Ag2GeS3 (Cc, #9), vacant Ag site (Va(Ag)), at the chemical potential limit most favorable to the defect; ML-r²SCAN with HSE06 band edges (remark: further charges may be stable); formation energy with Fermi level in mid gap 0.3 eV
silicon(IV) oxide (P4_12_12, #92), H interstitial (H(i)); an ML model of the study of a defect (r²SCAN, against HSE06's band edges) (remark: further charges may be stable); defect's formation energy in mid-gap, under the growth that favours it 1.9 eV
CH7NO (Pbca, #61), interstitial C (C(i)), at the chemical potential limit most favorable to the defect; ML-r²SCAN with HSE06 band edges (remark: further charges may be stable); formation energy with Fermi level in mid gap 3.9 eV
CaMgSn2O6 (R3, #146), interstitial Mg (Mg(i)); an ML model of the study of a defect (r²SCAN, against HSE06's band edges) (remark: further charges may be stable); defect's formation energy in mid-gap, under the growth that favours it -0.5 eV